ML-r2SCAN+rVV10 predicts that red lead (100) (Pbam) on top of yttrium orthoaluminate (001) (Pnma) (remark: this method failed a lab check) has an ideal work of separation of 1.47 J m-2. ML-r2SCAN+rVV10 predicts that Fm-3m PbF2(110) on Fm-3m ZrN(100) (remark: this method failed a lab check) has an ideal work of separation of 1.64 J m-2. ML-r2SCAN+rVV10 predicts that zinc antimonate (101) (P4_2/mnm) on top of TiRe(100) (Pm-3m) (remark: this method failed a lab check) has an ideal work of separation of 4.45 J m-2. ML-r2SCAN+rVV10 gives Cu2MgSiSe4(110) (Pmn2_1) on top of PtCoO2(0001) (R-3m) (remark: this method failed a lab check) an ideal work of separation of 2.75 J m-2. ML-r2SCAN+rVV10 gives niobium carbide (100) (Fm-3m) on top of LaCd(100) (Pm-3m) (remark: this method failed a lab check) an ideal work of separation of 2.20 J m-2. ML-r2SCAN+rVV10 predicts that titanium silicon carbide (0001) (P6_3/mmc) on top of AlInN2(010) (Pmc2_1) [wurtzite (10-10)] (remark: this method failed a lab check) has an ideal work of separation of 3.95 J m-2. ML-r2SCAN+rVV10 gives neodymium oxide (0001) (P-3m1) on top of MnGa(001) (P4/mmm) (remark: this method failed a lab check) an ideal work of separation of 1.67 J m-2. ML-r2SCAN+rVV10 gives Fm-3m YSe(100) on P4/nmm NaMgAs(001) (remark: this method failed a lab check) an ideal work of separation of 0.47 J m-2. ML-r2SCAN+rVV10 predicts that Ni3Sn4(001) (C2/m) on top of silver subfluoride (01-11) (P-3m1) (remark: this method failed a lab check) has an ideal work of separation of 1.53 J m-2. ML-r2SCAN+rVV10 gives copper(110) (Fm-3m) on top of calcium telluride (100) (Fm-3m) (remark: this method failed a lab check) an ideal work of separation of 1.14 J m-2. ML-r2SCAN+rVV10 predicts that tungsten(110) (Im-3m) on top of lanthanum oxytelluride (101) (I4/mmm), coincidence cell 3 (remark: this method failed a lab check) has an ideal work of separation of 1.10 J m-2. ML-r2SCAN+rVV10 predicts that barium oxide (100) (Fm-3m) on top of Pt3Te4(0001) (R-3m) (remark: this method failed a lab check) has an ideal work of separation of 0.48 J m-2. ML-r2SCAN+rVV10 gives I41/amd Sn(110) on Pnnm RuSb2(110) (remark: this method failed a lab check) an ideal work of separation of 1.32 J m-2. ML-r2SCAN+rVV10 predicts that silicon(100) (Fd-3m) on top of bismuth metasilicate (110) (Cmc2_1) (remark: this method failed a lab check) has an ideal work of separation of 1.88 J m-2. ML-r2SCAN+rVV10 predicts that magnesium tungstate (010) (P2/c) on top of YPd3(100) (Pm-3m) (remark: this method failed a lab check) has an ideal work of separation of 1.54 J m-2. ML-r2SCAN+rVV10 predicts that Cmc21 Mg2PN3(100) on R-3c IrF3(0001) (remark: this method failed a lab check) has an ideal work of separation of 2.78 J m-2.